Formula & Symmetry & Case & Functional & Result \\
\hline
tetragonal LaZnSn$_3$ & I4mm & - & ML-r2SCAN & C$_{11}$ 72 GPa \\
NbNiCu2Zn & Imm2 & - & ML-r2SCAN & average sound velocity 2.88 km s⁻¹ \\
tetragonal CuGa$_2$Se$_4$ & P-4m2 & - & ML-r2SCAN+rVV10 & CIELAB lightness 48.1 \\
C12H8CoPtN8O4 & C2/c & - & ML-r2SCAN+rVV10 & electron effective mass for density of states calculations 10.6 m0 \\
orthorhombic MgBe$_2$WN$_4$ & Pmn2$_1$ & - & ML-r2SCAN & estimated direct band gap deformation potential ∂E$_g$,dir/∂ln V -0.55 eV \\
triclinic AgAlBr$_3$Cl & P1 & - & ML-r2SCAN+rVV10 shifted to the HSE06 gap & zero-frequency electronic birefringence Δn(0) 0.0256 \\
tetragonal Y$_2$Ir$_3$AuIn$_4$ & P-4m2 & - & ML-r2SCAN & ε″ (interband, 1.25 eV) 24.5 \\
monoclinic Co$_2$Ge$_9$ & P2$_1$/c & - & ML-r2SCAN & electrical resistivity times electron mean free path (ρ·λ) for transport along the best axis 25.1 ×10⁻¹⁶ Ω m² \\
La2NF & R-3m & - & ML-r2SCAN & reflectance at 633 nm 68.7 % \\
NpZn2Si2 & I4/mmm & - & ML-r2SCAN & product of electrical resistivity ρ and carrier mean free path λ 22.6 ×10⁻¹⁶ Ω m² \\
monoclinic PKS$_3$ & P2$_1$/c & - & ML-r2SCAN+rVV10 shifted to the HSE06 gap & estimated onset energy in excess of the band gap E$_g$ 0.180 eV \\
rhombohedral Cs$_8$HI$_4$Cl$_3$ & R-3m & - & ML-r2SCAN+rVV10 & cohesive energy E$_c$ 2.89 eV/atom \\
Sb8Se9Te3 & P-1 & interstitial Zn & ML-r2SCAN+rVV10, against HSE06's band edges & min(E$_T$ − E$_V$, E$_C$ − E$_T$) for the deepest defect level 0.377 eV \\
Ti7InAs2Te2 & I4/mmm & - & ML-r2SCAN & ε″ (interband, 0.5 eV) 51 \\
monoclinic RbHgAsF$_6$ & Cm & - & ML-r2SCAN+rVV10 shifted to the HSE06 gap & RI at 589 nm (along c) 1.57 \\
tetragonal BaAu$_3$Ga$_4$ & P4/mmm & - & ML-r2SCAN & volumetric mass density 9.8 g/cm3 \\